Rough figures, taken from calculations and perturbed at random

## bixbyite Y2O3, O_i interstitial
approximate HSE06 results
+2/+1 level relative to the VBM: 0.39 eV

## monoclinic HfO2, N_O substitutional defect next to the N-on-O substitution
approximate HSE06 results
remark: N_O–N_O(+6) may not be converged
+6/+4 level relative to the VBM: 0.32 eV

## α-quartz SiO2, Sn_Si-H_i pair
approximate HSE06 results
E(+1/0) − E_VBM: 3.8 eV

## 4H-SiC in P63mc, substitutional F on the C sublattice
approximate HSE06 results
energy of the 0/-1 transition above the valence band top: 3.06 eV